Estimated by a model fitted to DFT

When Re substituting Si and migrating via a Si vacancy with charge -2 in SiC (F-43m) (3C) is calculated with ML-r2SCAN, the energy barrier for diffusion (excluding formation) is 3.69 eV.
When the Cr interstitial in the 0 charge state in Ge (diamond-cubic) is calculated with ML-r2SCAN, the migration barrier is 0.4 eV.
When migration of interstitial Se in Al2O3 (R-3c) (corundum, charge +2) is calculated with ML-r2SCAN, the energy barrier for diffusion (excluding formation) is 2.42 eV.
We ran surrogate r2SCAN on S atom at an interstitial site with charge 0 in zinc-blende CdTe and found that its energy barrier for diffusion (excluding formation) is 0.55 eV.
When the Nb_Ga–V_Ga complex in charge state -1 in zinc-blende GaSb is calculated with surrogate r2SCAN, the migration energy is 1.84 eV.
We ran surrogate r2SCAN on the Ta interstitial in the +2 charge state in GaP (zinc-blende) and found that its migration barrier is 1.7 eV.
When interstitial Ge diffusion in Sc2O3 (Ia-3) (bixbyite, charge -2) is calculated with ML-predicted r2SCAN, the migration energy is 1.49 eV.
When Ti(i) carrying total charge 0 in Cu2O (Pn-3m) (cuprite) is calculated with surrogate HSE06, the migration barrier is 0.44 eV.